Machine-learning estimates, not calculations

Fm-3m NaBr(100) on Fm-3m CaS(100) was studied in estimated r2SCAN+rVV10, where its separation work equals 0.74 J m-2. Within estimated r2SCAN+rVV10, hexagonal SrCuAs(10-10) on a rhombohedral KSmS₂(10-14) substrate is found to have a separation work of 0.94 J m-2. Within estimated r2SCAN+rVV10, cubic ZrRu(100) on an orthorhombic Ru₅Si₃(100) substrate is found to have a separation work of 5.19 J m-2. Imm2 Cu2GeTe3(121) on Fm-3m PbS(110) was studied in estimated r2SCAN+rVV10 (remark: this method failed a lab check: work of separation), where its separation work equals 0.44 J m-2.